Task: estimate the ML-r2SCAN+U result for zinc tungstate [P2/m].
Answer: predicted band gap E<sub>g</sub> 2.87 eV

Q: What does ML-r2SCAN give for Ni2(O2)Cl6 [P-1]?
A: The predicted band gap E<sub>g</sub> is 0.22 eV.

Q: What does ML-r2SCAN+rVV10 give for Cu<sub>2</sub>Hg<sub>2</sub>Se<sub>5</sub>Sn [C222<sub>1</sub>]?
A: The predicted band gap E<sub>g</sub> is 0.00 eV.

Q: What does ML-r2SCAN give for Cu<sub>2</sub>Mg<sub>3</sub>O<sub>5</sub> [Cmc2<sub>1</sub>]?
A: The predicted band gap E<sub>g</sub> is 0.87 eV.

Task: estimate the ML-r2SCAN result for ordered Cs<sub>0.75</sub>K<sub>0.25</sub>F [Cmmm].
Answer: predicted band gap E<sub>g</sub> 6.05 eV

Q: What does ML-TASK give for AgScSe<sub>2</sub> [P2<sub>1</sub>/c]?
A: The predicted band gap E<sub>g</sub> is 1.61 eV.

Task: estimate the ML-r2SCAN result for Ba<sub>2</sub>Ge<sub>6</sub>O<sub>19</sub>Ti<sub>2</sub>Zn [P-42<sub>1</sub>m].
Answer: predicted band gap E<sub>g</sub> 3.70 eV

Q: What does ML-r2SCAN give for Ga<sub>3</sub>Hf<sub>4</sub>PtSr<sub>2</sub>Zn<sub>2</sub> [I4/mmm]?
A: The predicted band gap E<sub>g</sub> is 0.00 eV.